| crystal | space group | method | ρ × λ (best axis) [×10⁻¹⁶ Ω m²] |
|---|---|---|---|
| V2Sn2SeS3 | P-4m2 | ML-r²SCAN | 15.9 |
| Ba<sub>2</sub>Se | P-3m1 | ML-r2SCAN+rVV10 | 59.0 |
| RuTa<sub>3</sub>Se<sub>8</sub> | Imm2 | ML-r2SCAN+rVV10 | 31.2 |
| Ni<sub>2</sub>TiIn | Pmma | ML-r²SCAN | 10.9 |
| ScPd<sub>2</sub>Au<sub>6</sub> | C2/m | ML-r²SCAN | 13.1 |
| C<sub>10</sub>H<sub>10</sub>AuF<sub>2</sub>O<sub>2</sub>S<sub>8</sub> | P2<sub>1</sub>/c | ML-r2SCAN+rVV10 | 82 |
| La<sub>4</sub>Au<sub>11</sub>In<sub>20</sub> | C2/m | ML-r²SCAN | 15.1 |
| ordered Ca<sub>0.5</sub>Sr<sub>0.5</sub>Pt<sub>4</sub>Rh | P6/mmm | ML-r²SCAN | 9.8 |
| La<sub>2</sub>ZnSi | Imm2 | ML-r²SCAN | 18.5 |
| Nb<sub>2</sub>FeSe<sub>2</sub> | P4/mbm | ML-r²SCAN | 22.5 |
| Ca5Pt2Ga | I4/mcm | ML-r²SCAN | 37.5 |
| Y<sub>2</sub>TiAg<sub>5</sub> | I4/mmm | ML-r²SCAN | 21.3 |
| ThCo2Si2 | I4/mmm | ML-r²SCAN | 9.3 |
| CaCu2Ga4 | I4/mmm | ML-r²SCAN | 12.8 |
| LuNi7Pd5 | P2/m | ML-r²SCAN | 10.8 |
| AlZn<sub>3</sub>PRuPt | Cm | ML-r²SCAN | 13.4 |